Machine-learning estimates for possibly hypothetical materials:

At the ML-r²SCAN level, triclinic Co8Al16Mg3Hf6Na3 (P1) shows a formation energy from the elements of -0.33 eV per atom.
At the ML model of a dielectric-dependent hybrid + SOC level, LaAl0.75Sc0.25O3/BiGaO3 on a (001) NaTa0.5Nb0.5O3 substrate (remark: this method failed a lab check) shows a VBM of LaAl0.75Sc0.25O3 relative to BiGaO3 of -1.05 eV.
At the ML-DD-RSH-CAM level, In-site Zn in cubic InP (F-43m) (remark: further charges may be stable) shows a (0/−) level relative to the valence band maximum of 0.03 eV.
According to ML-HSE06, monoclinic Al2GaScS6 (C2/c) has an estimated band gap of 2.44 eV.
According to ML-r²SCAN, largely disordered HfZr on a-SiO2 (remark: a learned potential made the glass) has an unrelaxed W_ad of 3.58 J m⁻².
According to ML-r2SCAN+rVV10, amorphous Si64C19H10N7 at 1.890 g/cm³ (remark: a learned potential made the glass) has a formation energy relative to the pure elements of 0.21 eV per atom.
According to ML-r²SCAN, the (116) surface of tetragonal Fe2LuSi2 (I4/mmm) has a surface energy σ of 1.90 J m⁻².
According to ML-r²SCAN, the dilute limit of Te doping in fcc Co has a solution energy relative to the elemental solute of 1.35 eV.
According to ML-r2SCAN+U, rhombohedral SnY2CaO6 (R3) has an estimated band gap of 4.38 eV.
At the ML-HSE06 level, CaRuHfO6 (P-31c) shows an estimated band gap of 0.21 eV.
At the ML-r2SCAN with HSE06 band edges level, a N self-interstitial in orthorhombic VSr2N3 (Cmc21) (in the growth that favours it most) (remark: further charges may be stable) shows a midgap formation energy of 1.94 eV.
At the ML-r²SCAN level, an YB12 contact on Si(111), with Pt segregation shows an interfacial energy of 0.70 J m⁻².
According to ML-r²SCAN, amorphous Si49Al44La7 oxide (remark: a learned potential made the glass) has an energy of formation (E_form) of -3.06 eV per atom.
According to ML-r2SCAN+rVV10, Hf(0001) on MoO2(010) (tugarinovite structure) (remark: this method failed a lab check) has a work of separation (WoS) of 4.21 J m⁻².
At the ML-r²SCAN level, rhombohedral In4Ag2PdLa (R-3m) shows an estimated band gap of 0.00 eV.
According to an ML model of a learned potential, a-Si4As38Sb22S36 has a mass per unit volume of 4.04 g/cc.